Machine-learning estimates for possibly hypothetical materials (not first-principles results)

With ML-r2SCAN+U, we obtain for triclinic Ti3(P2O7)2 (space group No. 1) a hydrostatic bulk modulus of 65 GPa. With ML-r²SCAN, we obtain for triclinic Ca2Y3Zn4Pt27 (space group No. 2) a hydrostatic bulk modulus of 193 GPa. With ML-r²SCAN, we obtain for monoclinic La4Pu3Ga3As19 (space group No. 10) a hydrostatic bulk modulus of 64 GPa. Calculations on monoclinic CaGaC6H3F5 (space group No. 4) with ML-r2SCAN+rVV10 yield a hydrostatic bulk modulus of 22 GPa. With ML-r²SCAN, we obtain for LaNi5As2 (space group Immm) a hydrostatic bulk modulus of 139 GPa. With ML-r²SCAN, we obtain for monoclinic CaPd4Pt (space group No. 12) a hydrostatic bulk modulus of 138 GPa. With ML-r²SCAN, we obtain for orthorhombic ZnP (space group No. 62) a hydrostatic bulk modulus of 81 GPa. Calculations on orthorhombic Sr3Mg4Si4 (space group No. 71) with ML-r²SCAN yield a hydrostatic bulk modulus of 51 GPa. With ML-r²SCAN, we obtain for tetragonal Ni9AlAs2 (space group No. 123) a hydrostatic bulk modulus of 205 GPa. Calculations on hexagonal CuAg2Pt3 (space group No. 191) with ML-r²SCAN yield a hydrostatic bulk modulus of 186 GPa. With ML-r2SCAN+rVV10, we obtain for monoclinic GaY2Te4 (space group No. 12) a hydrostatic bulk modulus of 34 GPa. Calculations on rhombohedral MgTi4In3Cu3Ni (space group No. 160) with ML-r²SCAN yield a hydrostatic bulk modulus of 112 GPa. Calculations on Mg2Ni (space group P6222) with ML-r²SCAN yield a hydrostatic bulk modulus of 69 GPa. With ML-r2SCAN+rVV10, we obtain for monoclinic La2UTc2 (space group No. 15) a hydrostatic bulk modulus of 75 GPa. With ML-r²SCAN, we obtain for tetragonal OPd9Cu2 (space group No. 123) a hydrostatic bulk modulus of 176 GPa. Calculations on NdCo12B6 (space group P3m1) with ML-r²SCAN yield a hydrostatic bulk modulus of 215 GPa. With ML-r²SCAN, we obtain for tetragonal NbRuRhGe (space group No. 119) a hydrostatic bulk modulus of 238 GPa. With ML-r²SCAN, we obtain for tetragonal Ca2YIn9 (space group No. 123) a hydrostatic bulk modulus of 48 GPa. With ML-r²SCAN, we obtain for tetragonal LaTi2Ir2 (space group No. 139) a hydrostatic bulk modulus of 142 GPa. Calculations on monoclinic BaCaCuO3 (space group No. 12) with ML-r²SCAN yield a hydrostatic bulk modulus of 98 GPa. With ML-r²SCAN, we obtain for tetragonal TiOIn6 (space group No. 123) a hydrostatic bulk modulus of 60 GPa. With ML-r2SCAN+U, we obtain for monoclinic K3V7H3Se6S6O45 (space group No. 11) a hydrostatic bulk modulus of 35 GPa. Calculations on tetragonal Sn5SiTe4 (space group No. 87) with ML-r²SCAN yield a hydrostatic bulk modulus of 47 GPa. With ML-r2SCAN+rVV10, we obtain for Tl2P2Ir2O7 (space group Pnnm) a hydrostatic bulk modulus of 60 GPa.